Estimated by a model fitted to DFT

1. MgO [Fm-3m], Mn_i, q = +3, rock-salt: ML-predicted r2SCAN migration enthalpy 0.87 eV
2. 3C-SiC [F-43m], P on Si's site next to S on C's site: ML-estimated HSE06 energy released by the reaction P_Si(+1) + S_C(+2) → P_Si–S_C(+3) -1.47 eV
3. monoclinic HfO2, complex of an In atom occupying a Hf site and Nb substituting for Hf: surrogate HSE06 (remark: shallow levels aren't counted) ε(-1/-2) referenced to the valence band edge 4.74 eV
4. silicon, nearest-neighbor pair of a C atom at an interstitial site and a Na atom occupying a Si site: ML-estimated HSE06 (remark: shallow levels aren't counted) ε(+1/0) above the valence band maximum 0.35 eV